Estimates, from a fitted model

Columns: ML-estimated band gap [electronvolts]; ML-estimated formation enthalpy [eV/atom]; ML-estimated Debye temperature [K]; ML-estimated Youngs modulus [GPa]
SnSe0.8S0.2 | 0.9, -0.47, 194, 46.8
Li2ZrIn2Se6 | 1.8, -1.10, 209, 44.6
Ga4CdSb4S | 0.8, -0.30, 245, 71
PrMn3As3 | 0.53, -0.76, 286, 96
NdLa0.94Ce0.06I4 | 1.3, -1.61, 130, 27.1
Ca3Si0.39Ge0.61O (Imma) | 0.8, -1.69, 430, 102
Nd2.76Pr0.24SbO3 (C2/m) | 1.0, -2.98, 285, 98
RbInW3O8 | 1.4, -2.07, 359, 164
RbFeBr4 | 2.1, -1.17, 121, 13.6
CuIn0.58Ga0.42Se2 | 1.2, -0.54, 237, 66
ZnFe2S1.6Se2.4 | 0.50, -0.57, 246, 51
Sn0.5Ge0.5Se | 1.0, -0.38, 196, 41.3
SrAg2SnSe3.6S0.4 | 1.3, -0.78, 167, 37.5
CsTaSO6 | 4.2, -2.34, 289, 76
Ge0.7976Pt0.1994O | 2.1, -1.42, 333, 97
K2LaCl1.25Br3.75 | 5.5, -2.28, 175, 24.9